According to ML-r²SCAN with HSE06 band edges, the LaPb3/3C-SiC(110) interface (remark: this method failed a lab check) has an n-SBH of 0.7 eV. According to ML-r²SCAN with HSE06 band edges, the Ti3Ga/Si(110) interface, with Se segregated at the interface (remark: this method failed a lab check) has an n-SBH of 0.3 eV. At the ML-r²SCAN with HSE06 band edges level, the Y2C/6H-SiC(000-1) interface (remark: this method failed a lab check) shows an n-SBH of 2.2 eV. At the ML-r²SCAN with HSE06 band edges level, the Pd/AlN(0001) interface (remark: this method failed a lab check) shows an n-SBH of 3.1 eV. According to ML-r²SCAN with HSE06 band edges, the WC/SiGe(110) interface (remark: this method failed a lab check) has an n-SBH of 0.6 eV. At the ML-r²SCAN with HSE06 band edges level, Zr2Ag on Ga2AsSb(110) (remark: this method failed a lab check) shows an n-SBH of 0.1 eV. At the ML-r²SCAN with HSE06 band edges level, Gd on 6H-SiC(0001) (remark: this method failed a lab check; 4f levels left out) shows an n-SBH of 0.9 eV. According to ML-r²SCAN with HSE06 band edges, the CoGa3/AlGaSb2(110) interface (remark: this method failed a lab check) has an n-SBH of 0.5 eV. At the ML-r²SCAN with HSE06 band edges level, the RhPb2/In2AsP(001) interface (remark: this method failed a lab check) shows an n-SBH of 0.0 eV. At the ML-r²SCAN with HSE06 band edges level, the TaPd2/SiGe(110) interface (remark: this method failed a lab check) shows an n-SBH of 0.7 eV. At the ML-r²SCAN with HSE06 band edges level, Pd on GaN(10-10) (remark: this method failed a lab check) shows an n-SBH of 1.6 eV. According to ML-r²SCAN with HSE06 band edges, Ca5Au3 on 6H-SiC(000-1) (remark: this method failed a lab check) has an n-SBH of 2.0 eV. According to ML-r²SCAN with HSE06 band edges, the IrGa/ZnO(0001) interface (remark: this method failed a lab check) has an n-SBH of -0.1 eV. At the ML-r²SCAN with HSE06 band edges level, the YS/InGaAs2(001) interface (remark: this method failed a lab check) shows an n-SBH of -0.1 eV. At the ML-r²SCAN with HSE06 band edges level, the Fe3Ge/Si(001) interface, with O segregated at the interface (remark: this method failed a lab check) shows an n-SBH of 0.5 eV. At the ML-r²SCAN with HSE06 band edges level, the PdGa/AlN(000-1) interface (remark: this method failed a lab check) shows an n-SBH of 3.2 eV. At the ML-r²SCAN with HSE06 band edges level, the Ni3B/β-Ga2O3(100) interface (remark: this method failed a lab check) shows an n-SBH of 0.4 eV. According to ML-r²SCAN with HSE06 band edges, the Zr2Cu/GaN(000-1) interface (remark: this method failed a lab check) has an n-SBH of 0.2 eV. At the ML-r²SCAN with HSE06 band edges level, the ZrNi2Ga/InAlAs2(110) interface (remark: this method failed a lab check) shows an n-SBH of 0.4 eV. At the ML-r²SCAN with HSE06 band edges level, the YPt3/3C-SiC(001) interface (remark: this method failed a lab check) shows an n-SBH of 0.7 eV. According to ML-r²SCAN with HSE06 band edges, the ScCo/diamond(001) interface (remark: this method failed a lab check) has an n-SBH of 4.1 eV. At the ML-r²SCAN with HSE06 band edges level, the TiFe/ZnTe(001) interface (remark: this method failed a lab check) shows an n-SBH of 1.2 eV. At the ML-r²SCAN with HSE06 band edges level, Hf2Pd on Si(110), with segregated Sn (remark: this method failed a lab check) shows an n-SBH of 0.3 eV. At the ML-r²SCAN with HSE06 band edges level, the ZrRu2/O-terminated diamond(111) interface (remark: this method failed a lab check) shows an n-SBH of 3.9 eV.